These calculated values have been blurred a little, so none is exact.

Property: pairing energy (neutral pair from neutral constituents, energy released on pairing); system: Al on Si's site next to a vacancy of C in 3C-SiC (F-43m) (remark: Al_Si(0) may not be converged); approximate HSE06 value: 2.84 eV.
Density functional theory with approximate r²SCAN puts the impurity energy at the interface relative to the Ge interior for C_Ge or C_Si at the Ge/Si(110) interface (impurity sheet density 1.59×10¹⁴ cm⁻²) at -0.29 eV.
The entry for Fm-3m Cs2TeBr6(100) on P-4m2 AlGaAs2(001) [zincblende (100)] records the approximate r2SCAN+rVV10 with HSE06 band edges Ev(Cs2TeBr6) - Ev(AlGaAs2) as about -1.96 eV.
Based on approximate r²SCAN, the metastable (-/2-) CTL above the VBM for a vacant Y site in cubic yttrium(III) oxide (Ia-3) is estimated at about 1.55 eV.
Turning to vacancy-mediated Re diffusion on the Ni sublattice in nickel, the approximate r²SCAN solute–vacancy binding energy Eb (Eb > 0 for attraction) amounts to 0.1 eV.
Note that the approximate HSE06 (-/2-) CTL below the CBM for the Ti–Mg complex (Ti_Al–Mg_Al) in alpha-aluminium oxide (R-3c) is about 1.61 eV.
What does approximate r2SCAN+rVV10 give for the interfacial cleavage energy of Pt(001) on PbWO4(001) (scheelite structure) (remark: this method failed a lab check: a work of adhesion's change between two substrates)? 0.2 J/m2.
System: Al2O3 with a crystalline VWN2 metal gate (remark: a learned potential made the glass); functional: approximate r²SCAN; work of separation with slabs frozen at the interface geometry: about 2.17 J/m2.
Modelling vacancy-mediated Si diffusion on the Sn sublattice in rutile stannic oxide (-4 charge state) with approximate r²SCAN, one finds that the highest saddle-point energy for solute jumps is about 2.17 eV.
System: single-layer GeS on an AuIn2 (111) electrode; functional: approximate r2SCAN+rVV10; unrelaxed interfacial cleavage energy: 0.4 J/m2.
The n-type Schottky barrier height for single-layer WSi2N4 on an Au (110) electrode (remark: this method failed a lab check: a barrier's change between two contacts, against spectra), according to approximate r2SCAN+rVV10 with HSE06 band edges, is 1.58 eV.
The predicted Ev(MoTeS) - Ev(Mo0.5W0.5Te2) for a MoxW1−xTe2 (x = 0.5)/MoTeS heterobilayer (remark: this method failed a lab check: barrier for holes), using approximate r2SCAN+rVV10 with HSE06 band edges, is -0.63 eV.
With the approximate r²SCAN functional, the migration barrier ΔEm in all three dimensions (upper limit) for Pt migration by the interstitial mechanism in BeO (P63mc, wurtzite, charge 0) works out to about 1.45 eV.
The approximate r²SCAN result for the solute partitioning energy from silicon into Si0.75Ge0.25 of In_Ge or In_Si at the Si0.75Ge0.25/Si(110) interface (impurity sheet density 1.19×10¹⁴ cm⁻²) (remark: the alloy is an ordered stand-in) is 0.03 eV.
For reference, the approximate r²SCAN solute–vacancy binding energy Eb (Eb > 0 for attraction) for vacancy-mediated Mn diffusion on the Cu sublattice in copper is about 0.13 eV.
For reference, the approximate HSE06+SOC Ec(In0.875Ga0.125As0.875Sb0.125) - Ec(In0.625Al0.375As0.6875Sb0.3125) for the In0.625Al0.375As0.6875Sb0.3125–In0.875Ga0.125As0.875Sb0.125 heterointerface, pseudomorphic on AlSb(001) is -0.6 eV.
